Estimated by a model fitted to DFT

1. ceria (CeO2) (Fm-3m), Lu on Ce's site next to Ti on Ce's site: ML-predicted HSE (remark: shallow levels aren't counted) (0/-) CTL below the CBM 2.63 eV
2. HfO2 (Pca21), Si on Hf's site next to interstitial vanadium (V, which isn't a vacancy): ML-predicted HSE (remark: shallow levels aren't counted) (2+/+) CTL below the CBM 2.74 eV
3. β-Si₃N₄, Sb(Si)–Crᵢ complex: ML-HSE (remark: shallow levels aren't counted) (+/0) CTL below the CBM 3.16 eV
4. diamond (C), Al(C)–Ga(C) complex: ML-predicted HSE (remark: shallow levels aren't counted) (+/0) CTL below the CBM 4.56 eV
5. zinc-blende InP (F-43m), Ta on In's site next to interstitial Cl: ML-estimated HSE (remark: shallow levels aren't counted) (0/-) CTL below the CBM 0.03 eV
6. 4H-SiC (P6₃mc), Cl(C)–Cl(C) complex: ML-HSE (remark: shallow levels aren't counted) (-/2-) CTL below the CBM 0.03 eV
7. hexagonal La₂O₃ (P3̄m1), Ba(La)–Oᵢ complex: ML-HSE (remark: shallow levels aren't counted) (-/3-) CTL below the CBM 2.97 eV
8. wurtzite AlN (P63mc), C on N's site next to Mo on Al's site: ML-estimated HSE (remark: shallow levels aren't counted) (0/-) CTL below the CBM 1.25 eV
9. c-In₂O₃, Se(O)–Sn(In) complex: ML-HSE (remark: shallow levels aren't counted) (7+/5+) CTL below the CBM 2.31 eV
10. zircon-type ZrSiO₄, Cl(O)–Fᵢ complex: estimated HSE (remark: shallow levels aren't counted) (2+/+) CTL below the CBM 5.59 eV
11. m-ZrO₂, C(O)–Feᵢ complex: surrogate HSE (remark: shallow levels aren't counted) (8+/7+) CTL below the CBM 3.64 eV
12. 2H-MoS₂ (P6₃/mmc), Sn(Mo)–V(Mo) complex: surrogate HSE (remark: shallow levels aren't counted) (0/-) CTL below the CBM 1.26 eV
13. GaAs, Ga(As)–Cᵢ complex: ML-predicted HSE (remark: shallow levels aren't counted) (0/-) CTL below the CBM 0.37 eV
14. ZrHfO₄ (Pc), Cd(Hf)–Mn(Hf) complex, modeled as an ordered alloy: ML-predicted HSE (remark: shallow levels aren't counted) (0/-) CTL below the CBM 4.54 eV
15. zinc-blende ZnSe (F-43m), Cl on Se's site next to Si on Se's site: estimated HSE (remark: shallow levels aren't counted) (0/-) CTL below the CBM 1.29 eV
16. BN (F4̄3m), Ag(B)–Zr(B) complex: ML-HSE (remark: shallow levels aren't counted) (-/2-) CTL below the CBM 0.08 eV